Surrogate-model predictions

Formula	Theory	Remark	Work of separation [J m-2]
I4/mcm Ta5Si3(110) on P-3m1 MgBe2N2(0001)	ML-r²SCAN+rVV10	this method failed a lab check: work of separation	2.37
AgMg(110)/Zr-terminated CaZrO₃(010) interface	ML-r²SCAN+rVV10	this method failed a lab check: a work of adhesion's change between two substrates	1.1